Surrogate-model predictions for real and hypothetical materials.

Cr5H8AuNO2 in P-1 | ML-r2SCAN+rVV10 | hole effective mass m_p* 5.3 m_e
CsSrYCd2Te3S2 in Pmc21 | ML-r2SCAN+rVV10 | hole effective mass m_p* 0.63 m_e
LiScOSe in R3m | ML-r2SCAN+rVV10 | hole effective mass m_p* 0.73 m_e
SrVMoO₆ in P1, no. 1 | ML-r2SCAN+U | hole effective mass m_p* 9.9 m_e
K₉Y₃Si₁₂O₃₂F₂ in P1̄, no. 2 | ML-r²SCAN | hole effective mass m_p* 18.5 m_e
LuBe3SeCl7 in Pmmn | ML-r2SCAN+rVV10 | hole effective mass m_p* 2.16 m_e
Cs₂Mg(H₂As₂O₇)₂·2H₂O in P1̄, no. 2 | ML-r²SCAN | hole effective mass m_p* 22.5 m_e
RbK₃Cu₁₂Se₈ in Pm, no. 6 | ML-r²SCAN | hole effective mass m_p* 0.68 m_e